crystal & symmetry & system & theory & remark & result \\
\hline
amorphous 29.5Al₂O₃·22Ta₂O₅·33.3SiO₂·15.2TiO₂ & - & - & ML-DFT-HSE06 & a learned potential made the glass & predicted bandgap with tail states 4.57 eV \\
K₄Ti₉O₂₀ & C2, monoclinic & - & ML-r2SCAN+U & - & formation energy per atom -3.13 eV per atom \\
a-Ta₁₅As₇₄B₁₁ & - & - & ML-r2SCAN+rVV10 & a learned potential made the glass & formation energy E_f -0.16 eV per atom \\
NaMgRhH₆ & P3̄1c, trigonal & - & ML-DFT-r2SCAN & - & formation energy per atom -0.36 eV per atom \\
(101) C₁₂H₂₀O₄ surface & P2₁, monoclinic & - & ML-RPBE & - & E_ad of H using RPBE 0.98 eV \\
V₆Mo₅Pd & Immm, orthorhombic & - & ML-DFT-r2SCAN & - & formation energy per atom -0.14 eV per atom \\
Mg2PtSnO6 & P21/c & interstitial O & ML-r2SCAN with HSE06 band edges & further charges may be stable & charge-state transition level (0/-1) referenced to the VBM 2.40 eV \\
monolayer ZrNCl/Cu(110) interface & - & - & ML-r2SCAN+rVV10 & - & work of separation without relaxation 0.51 J/m^2 \\
TiCuHgO4 & P3m1 & Ti and Cu on each other's sites, charge: 0 & ML-DFT-r2SCAN & - & energy cost of swapping two nearby atoms 0.47 eV \\
KNa₄TaNbNiO₈ & R3, rhombohedral & - & ML-DFT-r2SCAN & - & orientation-averaged linear expansion coefficient α(300 K) 17.6 ×10⁻⁶ K⁻¹ \\
In0.25Al0.75As0.75Sb0.25/Cd0.3125Mg0.6875S0.0625Se0.9375 on InP(001) & - & - & ML-HSE06+SOC & this method failed a lab check & hole barrier from In₀.₂₅Al₀.₇₅As₀.₇₅Sb₀.₂₅ into Cd₀.₃₁₂₅Mg₀.₆₈₇₅S₀.₀₆₂₅Se₀.₉₃₇₅ 1.49 eV \\
Ta₃Ca₂N & P4₁32, cubic & - & ML-DFT-r2SCAN & - & orientation-averaged linear expansion coefficient α(300 K) 8.0 ×10⁻⁶ K⁻¹ \\
Pm-3n W(100) on Fd-3m Lu2Ti2O7(110) & - & - & ML-r2SCAN+rVV10 with HSE06 band edges & this method failed a lab check & φ_Bn 0.56 eV \\
Ir(001) on a WO₃(010) substrate & - & - & ML-r2SCAN+rVV10 with HSE06 band edges & - & φ_Bn 0.05 eV \\
(101̄2) Hf₂Tl₂C surface & P6₃/mmc, hexagonal & - & ML-DFT-r2SCAN & - & surface energy σ 1.43 J/m^2 \\
NiZr2Se6 & C2/m & - & ML-DFT-r2SCAN & - & intrinsic resistivity at 300 K 101 μΩ·cm \\
AlAs0.375Sb0.625/In0.875Ga0.125As0.125P0.875 on GaAs(001) & - & - & ML-HSE06+SOC & this method failed a lab check & electron barrier from AlAs₀.₃₇₅Sb₀.₆₂₅ into In₀.₈₇₅Ga₀.₁₂₅As₀.₁₂₅P₀.₈₇₅ -0.21 eV \\
Zn₅Si₂ & C2/c, monoclinic & - & ML-DFT-r2SCAN & - & rigidity modulus 27.0 GPa \\
β-In₀.₅Al₀.₅GaO₃/β-Ga₁.₇₅In₀.₂₅O₃ heterojunction, coherently strained to (2̄01)-oriented β-Al₁.₂₅In₀.₅Ga₀.₂₅O₃ & - & - & an ML model of a dielectric-dependent hybrid+SOC & this method failed a lab check & hole barrier from β-Al₀.₅In₀.₅GaO₃ into β-In₀.₂₅Ga₁.₇₅O₃ 0.26 eV \\
CaMg2CdTe3Se & C2 & - & ML-DFT-r2SCAN & - & static dielectric constant ε_0 8.1 \\
β-Al1.5In0.25Ga0.25O3/β-Al0.75In0.25GaO3 on β-Al0.5Ga1.5O3(001) & - & - & an ML model of a dielectric-dependent hybrid+SOC & this method failed a lab check & electron barrier from β-Al₁.₅In₀.₂₅Ga₀.₂₅O₃ into β-Al₀.₇₅In₀.₂₅GaO₃ -0.45 eV \\
F-43m ZnSe(111)A on Pnma LaBO3(011) & - & - & ML-r2SCAN+rVV10 & this method failed a lab check & interface separation energy 0.95 J/m^2 \\
La₃Rh₄Ge & P4/mmm, tetragonal & - & ML-DFT-r2SCAN & - & bulk modulus B_0 104 GPa \\
Be(0001) on a MgF₂(101) substrate & - & - & ML-r2SCAN+rVV10 & this method failed a lab check & work of interfacial separation per unit area 0.36 J/m^2 \\